Estimated by a model fitted to DFT

We ran surrogate HSE06 on F replacing an O atom next to a Na_i interstitial in rhombohedral LaAlO3 and found that its binding energy (Fermi level at mid-gap) is -0.07 eV.

We ran ML-HSE06 on the nearest-neighbour configuration of one Li atom in an interstitial position and one Bi atom in place of a host Ge atom in germanium (remark: shallow levels aren't counted) and found that its CBM-referenced depth of ε(+2/0) is 0.17 eV.

When Ge on Si's site next to K on Si's site in Si2N2O (Cmc21) is calculated with ML-HSE06 (remark: shallow levels aren't counted), the ε(+1/0) − E_V is 1.23 eV.

When the nearest-neighbour configuration of one Sc atom in place of a host Zr atom and C on the Zr sublattice in monoclinic ZrO2 (P21/c) is calculated with ML-HSE06, the binding energy of the pair in charge state 0 is 0.52 eV.

We ran ML-HSE06 on a Cu-for-Hf substitution next to interstitial vanadium in baddeleyite-type HfO2 (remark: shallow levels aren't counted) and found that its transition level above valence band (-2/-3) is 4.95 eV.

When interstitial Fe next to interstitial Si in 4H-SiC is calculated with ML-estimated HSE06, the complex binding energy, Fe_i(+1) + Si_i(+1) → Fe_i–Si_i(+2) is 0.91 eV.

When substitutional phosphorus on the carbon sublattice paired with interstitial nitrogen in diamond is calculated with ML-estimated HSE06 (remark: shallow levels aren't counted), the thermodynamic charge transition level (+1/0) from the valence band is 1.53 eV.

When the Re_Al-Sn_Al complex in sapphire (Al2O3) is calculated with ML-predicted HSE06, the fixed-charge binding energy for Re_Al(+2) + Sn_Al(+1) → Re_Al–Sn_Al(+3) is -0.77 eV.

When vacancy-assisted Hf on Si sites (with V_Si) in the -1 charge state in Si (Fd-3m) (diamond-cubic) is calculated with ML-predicted r2SCAN, the energy barrier for diffusion (excluding formation) is 2.17 eV.

We ran surrogate HSE06 on the Y_Ga substitutional defect paired with an extra Cu atom between lattice sites at nearest-neighbour distance in cubic GaAs (remark: shallow levels aren't counted) and found that its +1/-1 charge-state transition energy above the VBM is 1.33 eV.

We ran estimated HSE06 on an As_In substitution next to molybdenum replacing an indium atom in bixbyite In2O3 (Ia-3) and found that its fixed-charge binding energy for As_In(+2) + Mo_In(+3) → As_In–Mo_In(+5) is -1.49 eV.

When the -2 state of Hf_Sc + V_Sc complex in Sc2O3 (Ia-3) (bixbyite) is calculated with estimated HSE06, the migration barrier is 3.32 eV.

We ran estimated HSE06 on substitutional Y on the Si site directly beside substitutional Sn on the Si site in hafnon, HfSiO4 and found that its binding energy (positive if they attract) (between neutral defects) is 0.07 eV.

When the H interstitial immediately neighbouring the Ga_Si substitutional defect in α-quartz SiO2 is calculated with estimated HSE06, the complex binding energy, Ga_Si(-1) + H_i(-1) → Ga_Si–H_i(-2) is -0.81 eV.

When the K-on-Zn substitution next to Ba on the In sublattice in InGaZnO4 (P2/m) (an ordered alloy) is calculated with estimated HSE06 (remark: shallow levels aren't counted), the ε(-1/-2) referenced to the valence band edge is 1.2 eV.

We ran estimated HSE06 on the nearest-neighbour configuration of Ti at a site normally held by Ga and the H_i defect in β-Ga2O3 and found that its binding energy with pair and constituents neutral is 0.02 eV.

We ran ML-estimated HSE06 on N at an interstitial site next to the Mn_Al substitutional defect in wurtzite AlN and found that its binding energy (positive if they attract) (Mn_Al(-1) + N_i(0) → Mn_Al–N_i(-1)) is 1.23 eV.

When B on Ti's site next to C on O's site in tetragonal SrTiO3 (I4/mcm) is calculated with estimated HSE06, the binding energy (positive if they attract) (B_Ti(-1) + C_O(+4) → B_Ti–C_O(+3)) is 2.17 eV.

When a complex of an aluminum atom occupying a gallium site and strontium substituting for gallium in wurtzite GaN is calculated with ML-predicted HSE06, the pair binding energy at total charge 0 is 0.13 eV.

When the Si_Mo substitutional defect immediately neighbouring the La_Mo substitutional defect in bulk 2H-MoS2 is calculated with surrogate HSE06 (remark: shallow levels aren't counted), the transition level above valence band (0/-1) is 0.38 eV.

We ran ML-HSE06 on a complex of C in place of one Ga atom and Te in place of one Sb atom in zinc-blende GaSb and found that its binding energy (positive if they attract) (C_Ga(-1) + Te_Sb(+1) → C_Ga–Te_Sb(0)) is 0.77 eV.

When beryllium substituting for zinc neighboring vanadium in an interstitial position in wurtzite zinc oxide (P63mc, no. 186) is calculated with ML-estimated DFT-HSE06, the binding energy of the complex (Fermi level at the conduction band minimum, positive = bound) is 0.56 eV.

We ran ML-r2SCAN on Re migration by the vacancy mechanism in TaC (Fm-3m) (rock-salt, on Ta's site, paired with a vacancy of Ta) and found that its migration barrier is 4.96 eV.

When the Fe_Sn–V_Sn complex in charge state -5 in SnO2 (P42/mnm) (rutile) is calculated with ML-r2SCAN, the migration barrier is 2.14 eV.

We ran ML-estimated HSE06 on the 1NN complex of a single Zr vacancy with an interstitial Co atom in zircon, ZrSiO4 and found that its fixed-charge binding energy for v_Zr(-4) + Co_i(+1) → v_Zr–Co_i(-3) is 3.22 eV.

When the Ga_Si-S_N complex in β-Si3N4 is calculated with estimated HSE06, the fixed-charge binding energy (q = +1) is 0.62 eV.

When the Ca_Zn-Ge_Zn pair in zinc-blende ZnSe is calculated with ML-predicted HSE06, the binding energy (positive if they attract) (Ca_Zn(0) + Ge_Zn(0) → Ca_Zn–Ge_Zn(0)) is 0.19 eV.

When a vacant tungsten site next to a nickel interstitial in 2H-WS2 (P63/mmc) is calculated with estimated HSE06, the complex binding energy for total charge -1 is 1.77 eV.

We ran ML-predicted r2SCAN on Cu on the Ti site paired with a Ti vacancy in charge state -6 in TiO2 (anatase) and found that its rate-limiting migration barrier is 2.01 eV.

We ran ML-HSE06 on an interstitial Na atom and an empty Zn lattice site on neighbouring sites in cubic ZnTe (remark: shallow levels aren't counted) and found that its transition level above valence band (0/-1) is 0.1 eV.

When iodine migration by the interstitial mechanism in GeO2 (P3121) (α-quartz, charge +1) is calculated with surrogate HSE06, the hopping barrier for long-range diffusion is 0.9 eV.

When the Ga-on-O substitution directly beside interstitial O in cubic Y2O3 (Ia-3) is calculated with estimated HSE06 (remark: shallow levels aren't counted), the ε(+1/-1) referenced to the valence band edge is 3.51 eV.